# Machine-learning estimates for materials that may not exist

1. CrTh$_{2}$Hf$_{3}$N$_{3}$ in Cmcm, (011) face: ML-DFT (r2SCAN) work function 3.21 eV
2. Ti$_{2}$VGe in P4/mmm, (111) face: ML-DFT-PBEsol work function 4.42 eV